Q: What does ML-HSE06 give for Cu4ZrO4 (R-3m)?
A: The estimated energy gap including spin-orbit interaction is 2.36 eV.

Task: estimate the ML-r2SCAN result for AlCr4SiNi3S12 (Pmmm).
Answer: degree of spin polarisation at the Fermi energy 93 %

Q: What does ML-r2SCAN give for Rb2ZnSi2O6 (Fdd2)?
A: The maximum g33 over all directions is 93 mV m/N.

Task: estimate the ML-r²SCAN+U and HSE06 result for Ba2InMoO6 (C2/m).
Answer: optical birefringence 0.037

Task: estimate the ML-r2SCAN result for Ca6P4RuC3 (P-1) (300 K).
Answer: isochoric heat capacity per unit volume 1.70 MJ/(m³ K)

Q: What does ML-r2SCAN give for Sc4Rh2Sn (Cc)?
A: The DOS at the Fermi level is 0.526 per eV per atom.

Task: estimate the ML-r²SCAN+rVV10 result for neodymium oxybromide (P4/nmm).
Answer: highest LO phonon frequency at Γ 558 cm^-1

Q: What does ML-r2SCAN give for Mn12Nb3Fe4PtC16 (Cm)?
A: The longitudinal wave velocity is 6.90 km/s.